ML estimates for possibly hypothetical materials

We ran ML-r2SCAN on Re3Mo on amorphous ZrO2 (remark: a learned potential made the glass; this method failed a lab check) and found that its eWF is 4.16 eV. When largely disordered La3Ru/a-ZrO2 is calculated with ML-r2SCAN (remark: a learned potential made the glass; this method failed a lab check), the eWF is 3.52 eV. When Ni3Ti on amorphous HfO2 is calculated with ML-r2SCAN (remark: a learned potential made the glass; this method failed a lab check), the eWF is 4.06 eV. We ran ML-r2SCAN on V3Hf/a-HfSiO4 (remark: a learned potential made the glass; this method failed a lab check) and found that its eWF is 3.96 eV. When crystalline Re3Y/a-ZrO2, with 2 interfacial O atoms per nm² is calculated with ML-r2SCAN (remark: a learned potential made the glass; this method failed a lab check), the eWF is 3.62 eV. We ran ML-r2SCAN on crystalline MoTi on amorphous SiO2 (remark: a learned potential made the glass; this method failed a lab check) and found that its eWF is 3.96 eV. When CaLa/a-Al2O3, with 4.5 interfacial O atoms per nm² is calculated with ML-r2SCAN (remark: a learned potential made the glass; this method failed a lab check), the eWF is 3.18 eV. When crystalline Ti3HfC4/a-ZrO2, with 2 interfacial O atoms per nm² is calculated with ML-r2SCAN (remark: a learned potential made the glass; this method failed a lab check), the eWF is 3.54 eV.